Estimates from a network trained on simulations for real and hypothetical materials (not calculations)

LaAgAuNaSe4 (space group C2) by ML-r²SCAN and r²SCAN+rVV10 => electronic permittivity 11.1
rhombohedral Fe2Li3Sr6N7 (space group #161) by ML-r2SCAN meta-GGA => estimated band gap 0.96 eV
tetragonal NbLa5Ac5SbC8 (space group #122) by ML-r2SCAN meta-GGA => plasma frequency 1.14 eV
SrSn2Te9IrPb3 (space group P-4m2), (113) surface by ML-r²SCAN+rVV10 => work function 4.62 eV
monoclinic W3CrO12 (space group #11) by ML-r²SCAN+U => shear modulus 40.8 GPa
double-layer BiOI by ML-r²SCAN+rVV10 (remark: this method failed a lab check) => work of separation 0.270 J/m²
monoclinic trizinc divanadate (space group #14) by ML-r2SCAN meta-GGA => mean linear thermal expansion at 300 K 8.3 ppm/K
orthorhombic SnKON (space group #29) by ML-r2SCAN meta-GGA => mean lattice thermal conductivity with one isotope of each element at 300 K by the Boltzmann equation in r2SCAN 3.5 W/(m K)
cubic AlTlRb2Cl6 (space group #225) by ML-r²SCAN+rVV10 => hole mass 1.04 m_e
SrZrO3/Pb0.5Ba0.5TiO3 heterojunction grown on KTaO3(001) by an ML model of a dielectric-dependent hybrid + SOC (remark: this method failed a lab check) => electron barrier from the first layer into the second -1.95 eV
CuAu (101)/La-terminated La2SiO5 (010) by ML-r²SCAN+rVV10 with HSE06 band edges => electron barrier 2.86 eV
amorphous Hf0.9B0.1O1.95 on Si by ML-r²SCAN with hybrid band edges (remark: a learned potential made the glass; this method failed a lab check) => electron barrier 1.59 eV
orthorhombic SrMo2O11Hf2 (space group #19) by ML-r²SCAN and r²SCAN+rVV10 => static dielectric constant 13.3
tetragonal HfCeLiKCs2S6 (space group #88) by ML-r²SCAN+rVV10 => estimated band gap 1.16 eV
hexagonal AgIn2Y6 (space group #187), (11-23) surface plane by ML-r2SCAN meta-GGA => surface energy 1.08 J/m²
monoclinic titanium(IV) oxide (space group #14), nitrogen replacing oxygen, under the most favorable growth conditions for the defect by ML-r²SCAN with HSE06 band edges (remark: further charges may be stable) => formation energy with Fermi level in mid gap 2.41 eV
Sr2Ge4Te6Se (space group P1) by ML-r²SCAN+rVV10 => electron effective mass 0.45 electron masses
trigonal AuPd8ZnAl2 (space group #164), (10-11) surface plane by an ML model of the study of adsorption in HSE06 (starting from r²SCAN's structures) => adsorption energy of CO by HSE06 -1.55 eV
a-Al0.76Si0.24O1.62 by ML-r2SCAN meta-GGA (remark: a learned potential made the glass) => formation energy -3.06 eV/atom
cobalt in molybdenum at 750 K by ML-r2SCAN meta-GGA => free energy of segregation to grain boundaries -1.03 eV
rhombohedral Ga2AgLa (space group #166), (10-17) surface plane by ML-r2SCAN meta-GGA => work function 3.49 eV
Ia-3 Ho2O3(100) on Fd-3m La2Hf2O7(110) by ML-r²SCAN+rVV10 with HSE06 band edges (remark: 4f levels left out) => valence offset (film less substrate) 0.15 eV
LaGaO3/Pb0.5Sr0.5SnO3 heterojunction grown on BaTiO3(001) by an ML model of a dielectric-dependent hybrid + SOC (remark: this method failed a lab check) => electron barrier from the first layer into the second -1.64 eV
Ga0.5Al0.5As/AlP heterojunction grown on GaAs(110) by ML-HSE06 + SOC (remark: this method failed a lab check) => electron barrier from the first layer into the second -0.56 eV
WSSe monolayer (Se side down) supported on Cu3Au (111) by ML-r²SCAN+rVV10 with HSE06 band edges (remark: this method failed a lab check) => electron barrier 0.91 eV
trigonal cobalt thiogallate (space group #164), (0001) surface plane by ML-BEEF-vdW, on RPBE's structures => adsorption energy of OOH by BEEF-vdW 4.66 eV
Si0.1875Ge0.8125/Si0.25Ge0.75 on GaAs(110) by ML-HSE06 + SOC (remark: this method failed a lab check) => hole barrier from the first layer into the second 0.04 eV
monoclinic Ca5Te2P6 (space group #12) by ML-r²SCAN+rVV10 => hole mass 0.65 m_e
a-Al0.57Si0.36Ta0.07O1.75 by ML-r2SCAN meta-GGA (remark: a learned potential made the glass) => formation energy -3.02 eV/atom
rhombohedral barium fluosilicate (space group #166), aluminum replacing silicon by ML-DD-RSH-CAM (remark: further charges may be stable) => transition level above valence band (0/-1) 3.67 eV
monoclinic RhSnZnY2 (space group #15) by ML-r2SCAN meta-GGA => bulk modulus 86 GPa
Y2RuZn2 (space group C2/m) by ML-r2SCAN meta-GGA => formation energy -0.37 eV per atom